The following values are all machine-learning estimates of the named functional's results, rather than calculations or measurements. Some random noise has been added.

The short answer is that the ML-predicted HSE06 overall binding energy for a cluster of one Zn and three S substituted next to a vacancy in Si (remark: all defects neutral) is about 10.25 eV.
With ML-predicted HSE06, the defect-defect binding energy for a defect pair in Si with the Ti-on-Si substitution next to one S atom in place of a host Si atom (remark: all defects neutral) is 1.96 eV.
ML-predicted HSE06 pair stabilization energy (energy saved by combining two neutral defects into a neutral complex) for a defect pair in rutile GeO2 with an extra Co atom between lattice sites next to Nb at an interstitial site: 0.6 eV.
The ML-predicted r2SCAN prediction for the interfacial segregation energy of interstitial Mn placed at the Pt-on-Si(111) interface (remark: an idealized interface) is about -2.07 eV.
ML-predicted r2SCAN puts the segregation energy per dopant atom for substitutional Te on the Si site at the YB2/Si(001) interface (remark: an idealized interface) at about -2.5 eV.
For Ge containing the S interstitial attached to the S4V cluster, we find the ML-predicted HSE06 incremental binding energy (separate cluster and interstitial minus the combined complex, all neutral) to be about 2.0 eV.
Evaluating the pair stabilization energy (energy saved by combining two neutral defects into a neutral complex) for the first-neighbour pair formed by the vanadium interstitial and a single Hf interstitial in germanium with ML-predicted HSE06 gives 1.70 eV.
The ML-predicted r2SCAN+rVV10 result for the impurity-modified work of separation of Bi(0001)/NiSi2(110) (fluorite structure) with H at 1.29 monolayer coverage between film and substrate (remark: this method has passed no lab check, and failed one on pairs that react) is about 0.4 J/m2.
The defect-pair binding energy (all species neutral, positive for attraction) obtained with ML-predicted HSE06 for Cu on the Ga sublattice and the Ta_i defect on neighbouring sites in β-Ga2O3 is about 5.7 eV.
Property: association energy (energy released on pairing, with all species neutral); system: the Sr-on-Ge substitution paired with substitutional Ag at nearest-neighbour distance in Ge; ML-predicted HSE06 value: 1.6 eV.
Estimated neutral-pair binding energy (positive when the pair is more stable than its separate neutral parts) for a complex of Cd occupying one B site and substitutional In on the B site at nearest-neighbour separation in bulk hexagonal BN (ML-predicted HSE06): about 0.68 eV.
For the binding energy (neutral pair relative to its separate neutral parts, positive if bound) of bulk hexagonal BN containing the F_N substitutional defect and an interstitial C atom as nearest neighbours, ML-predicted HSE06 yields about 7.6 eV.
With the ML-predicted r2SCAN functional, the interfacial segregation energy for substitutional Ga at the Mo/Si(001) interface (remark: an idealized interface) works out to -0.9 eV.
Turning to an interface holding an amount of O equivalent to 0.81 ML between Pd(001) and polar orthorhombic hafnia-type HfO2(210) (remark: this method failed a lab check: a work of adhesion's change between two substrates), the ML-predicted r2SCAN+rVV10 relaxed work of adhesion amounts to 1.00 J/m2.
The relaxed film-substrate work of separation for W(110) deposited over 1.3e15 atoms/cm² of S on rock salt-type TiC(001) (remark: this method has passed no lab check, and failed one on pairs that react), according to ML-predicted r2SCAN+rVV10, is 1.5 J/m2.
